Machine-learning estimates, not calculations

hexagonal Dy(0001) deposited on tetragonal CoSn$_{2}$(100); ML-predicted r2SCAN+rVV10; interface separation energy: 2.61 J/m²
trigonal BaMg$_{2}$P$_{2}$(10$\bar{1}$1) deposited on orthorhombic BaH$_{2}$(001); ML-predicted r2SCAN+rVV10; interface separation energy: 0.67 J/m²
fluorite-type NiSi$_{2}$(111) deposited on monoclinic Nb$_{2}$Se$_{3}$(10$\bar{1}$); ML-predicted r2SCAN+rVV10; interface separation energy: 0.72 J/m²
bcc K(110) deposited on orthorhombic HfSi(110); ML-predicted r2SCAN+rVV10; interface separation energy: 0.86 J/m²
Y(0001)/SrVO$_{3}$(110) (cubic perovskite type); ML-predicted r2SCAN+rVV10 (remark: this method has passed no lab check, and failed one on pairs that react); work of interfacial separation per unit area: 2.71 J/m²
Os(0001) on Nb-ended NbB2(0001) (aluminium diboride structure); ML-predicted r2SCAN+rVV10 (remark: this method has passed no lab check, and failed one on pairs that react); work of interfacial separation per unit area: 6.17 J/m²
I4/mmm VNi3(101) on P4/mbm Nb3B2(110); ML-predicted r2SCAN+rVV10; interface separation energy: 5.39 J/m²
fcc Au(111) deposited on 1T-PtTe$_{2}$(0001); ML-predicted r2SCAN+rVV10; interface separation energy: 1.13 J/m²
413 MAX phase AlTi$_{4}$N$_{3}$(0001) deposited on tetragonal InPS$_{4}$(100); ML-predicted r2SCAN+rVV10 (remark: this method failed a lab check: work of separation); interface separation energy: 3.29 J/m²
cubic Mo$_{3}$Ge(100) deposited on trigonal Co$_{2}$AlSi$_{2}$(0001); ML-predicted r2SCAN+rVV10; interface separation energy: 3.91 J/m²
Pnma YF3(010) on Fm-3m SrTe(100); ML-predicted r2SCAN+rVV10; interface separation energy: 0.5 J/m²
orthorhombic NiGe(011) deposited on cubic ZrRu(100); ML-predicted r2SCAN+rVV10; interface separation energy: 3.8 J/m²